Predictions of a model fitted to DFT (not calculations)

crystal & symmetry & case & functional & remark & result \\
\hline
amorphous Si48Sr33Mg19 oxide & - & - & ML-DFT-r2SCAN & a learned potential made the glass & predicted gap with tail states 4.29 eV \\
AgAlMg$_{2}$Se$_{4}$ & I$\bar{4}$2m & Li replacing Mg, in the growth regime where the defect forms most readily & ML-r2SCAN with HSE06 band edges & further charges may be stable & formation energy with Fermi level in mid gap 0.13 eV \\
Au2Ga on GaAs(001) & - & - & ML-DFT-r2SCAN & - & interface energy 0.53 J/m² \\
P3$_{1}$21 BaZnO$_{2}$(10$\bar{1}$0) deposited on Fm$\bar{3}$m BaTe(100) & - & - & ML-r2SCAN+rVV10 with HSE06 band edges & - & valence offset (film less substrate) -1.60 eV \\
(201) Br$_{6}$Cd$_{2}$Pd surface & C2/m & - & ML-DFT-r2SCAN & - & ionization energy 6.57 eV \\
Fm$\bar{3}$m NdS(100)/Fd$\bar{3}$m C(110) interface & - & - & ML-r2SCAN+rVV10 & this method failed a lab check & work of separation 2.45 J/m² \\
Ba$_{4}$ORbSb$_{3}$ & I4/mcm & - & ML-DFT-r2SCAN & - & electronic permittivity by r2SCAN 6.81 \\
a-Sc$_{0.9}$Si$_{0.1}$O$_{1.55}$/Si insulator-semiconductor interface & - & - & ML-r2SCAN with hybrid band edges & a learned potential made the glass; this method failed a lab check & electron barrier 1.67 eV \\